Properties predicted by machine learning for possibly hypothetical materials (not simulated directly).

At the ML-r2SCAN meta-GGA level, iron dissolved at low concentration in tungsten (W) shows a solution energy referenced to the solute's elemental chemical potential of 0.96 eV.
At the ML-r2SCAN with HSE06's shift level, amorphous Ti59N36Ta5 oxide (remark: a learned potential made the glass; this method failed a lab check) shows an estimated Tauc optical gap of 3.87 eV.
At the ML-r2SCAN with hybrid band edges level, amorphous Dy2Si2O7 on 4H-SiC (remark: a learned potential made the glass; this method failed a lab check; 4f levels left out) shows a ΔEc (Dy2Si2O7 relative to 4H-SiC) of 1.58 eV.
According to ML-r2SCAN meta-GGA, LiNbMoO6 (No. 102) has an electronic contribution to the dielectric constant from r2SCAN of 5.60.